Neural-network predictions for real and hypothetical materials

[ML-r2SCAN+rVV10 with HSE06 band edges] Os(0001) on Si2N2O(110) (sinoite structure): n-type SBH = 4.31 eV
[ML-HSE06] Cu2HgGeS4 (I-42m, #121), N dopant on a S site (N_S) (remark: further charges may be stable): (+/0) CTL above the VBM = 0.06 eV
[ML-r2SCAN with HSE06 band edges] BPS3 (R-3, #148), B vacancy (V_B), in the growth that favours it most (remark: further charges may be stable): formation energy ΔEf with the Fermi level at the center of the bandgap = 1.06 eV
[ML-r2SCAN] non-crystalline arsenic-tellurium-selenium (45 at.% As, 33 at.% Te and 22 at.% Se) (remark: a learned potential made the glass): static dielectric constant ε0 = 18.6
[ML-r2SCAN] ZnAu2Cl8 (P21/c, #14), at 300 K: monoisotopic lattice thermal conductivity = 0.57 W/m·K
[ML-r2SCAN+rVV10 with HSE06 band edges] Cu2CdSiTe4 (I-42m, #121), Al dopant on a Si site (Al_Si), in the growth that favours it most (remark: further charges may be stable): formation energy ΔEf with the Fermi level at the center of the bandgap = -0.05 eV
[ML-r2SCAN] Ru (P63/mmc), dilute Hf solute: solution energy relative to the elemental solute = -0.52 eV
[ML-r2SCAN] Zr6TiCo3CuNi14 (P21/c, #14): estimated band gap = 0.00 eV
[ML-r2SCAN+rVV10] two-layer PtTeSe slab (remark: this method failed a lab check): work of separation W_sep = 0.387 J m⁻²
[ML-RPBE] Ca2RuO4 (Cm), (001) surface: H adsorption energy (RPBE) = -0.49 eV
[ML-HSE06] Ge2N2O (Cmc21, #36), P dopant on a Ge site (P_Ge) (remark: further charges may be stable): (+/0) CTL above the VBM = 4.16 eV
[ML-vdW-DF3-opt2] K8Cu17Sb9 (I422, #97): formation energy from the elements = -0.14 eV atom⁻¹
[ML-r2SCAN with HSE06 band edges] cuprous aluminate (P63/mmc, #194), Mg dopant on a Cu site (Mg_Cu) (remark: further charges may be stable): (+/0) CTL above the VBM = 2.61 eV
[an ML model of the study of a defect (r2SCAN, against HSE06's band edges, with one trapped carrier's self-interaction removed)] kozyrevskite (Cu4O(AsO4)2), N dopant on an O site (N_O) (remark: further charges may be stable): defect formation energy (DFE) with EF at the center of the band gap, under defect-favoring growth conditions = 3.54 eV
[ML-r2SCAN] crystalline Nb3HfC4/amorphous ZrO2 gate stack, with 2 O/nm² at the interface (remark: a learned potential made the glass; this method failed a lab check): effective work function = 3.77 eV
[ML-r2SCAN] indium molybdate (C2/c, #15): shear modulus = 26.5 GPa
[ML-r2SCAN] ThAg2Si2 (I4/mmm): average linear thermal expansion coefficient at 300 K = 12.7 ppm/K
[ML-r2SCAN+rVV10] non-crystalline germanium-antimony-tellurium-selenium (9 at.% Ge, 18 at.% Sb, 2 at.% Te and 71 at.% Se) (remark: a learned potential made the glass): dens. = 4.73 g/cm^3
[ML-r2SCAN with HSE06 band edges] calcium silicon nitride (Pna21, #33), Si self-interstitial (Si_i) (remark: further charges may be stable): (+/0) CTL above the VBM = 2.76 eV
[ML-HSE06 + spin-orbit coupling] CdMgTe (Cd content 81.25%)/HgMgTe (Hg content 43.75%) heterojunction, coherently strained to (001)-oriented CdTe (remark: this method failed a lab check): Ev(first layer) - Ev(second layer) = 0.00 eV
[ML-r2SCAN] VPt2 contact on GaSb(110): interfacial energy σ = 0.43 J m⁻²
[ML-r2SCAN with HSE06's shift] non-crystalline Ge37.3O38.9N23.8 (remark: a learned potential made the glass; this method failed a lab check): estimated optical band gap Eg from the Tauc plot = 3.39 eV
[ML-RPBE] Pt8Si2Nb(100) surface (C2/m, #12): O adsorption energy (RPBE) = 0.18 eV
[ML-r2SCAN+rVV10 with HSE06 band edges] MgAl2C2(0001) [P-3m1]/Bi2O2Te(103) [I4/mmm] stack: Ev(film) - Ev(substrate) = 0.20 eV
[ML-HSE06] CoAuTl2S4 (Fmm2), Ni on Co's site (remark: further charges may be stable): (+/0) CTL above the VBM = 0.18 eV
[ML-r2SCAN] Ru3Sr/amorphous ZrO2 gate stack, with 2 O/nm² at the interface (remark: a learned potential made the glass; this method failed a lab check): effective work function = 3.58 eV
[ML-r2SCAN with HSE06's shift] amorphous Pd61Ga27W12 oxide (remark: a learned potential made the glass; this method failed a lab check): estimated optical band gap Eg from the Tauc plot = 3.44 eV
[ML-HSE06 + spin-orbit coupling] ZnCdTe (Zn content 6.25%)/CdS0.125Se0.125Te0.75 heterojunction, coherently strained to (001)-oriented CdTe (remark: this method failed a lab check): Ev(first layer) - Ev(second layer) = 0.06 eV
[ML-r2SCAN+rVV10 with HSE06 band edges] α-In2Se3 monolayer (tetrahedral In down) in contact with MoSi2(110) (remark: this method failed a lab check): n-type SBH = 0.15 eV
[ML-r2SCAN+rVV10] HgZnTeO(010) surface (Cc, #9): specific surface energy = 0.38 J m⁻²
[ML-r2SCAN] amorphous Al67Y28Sb5 oxide (remark: a learned potential made the glass): energy of formation = -3.23 eV atom⁻¹
[ML-r2SCAN+rVV10] ScIr(100) surface (Pm-3m, #221): work function Φ = 3.75 eV